ML-r2SCAN+U predicts that orthorhombic O₆Rh₂Te [Pnnm] has a bulk modulus B0 of 199 GPa.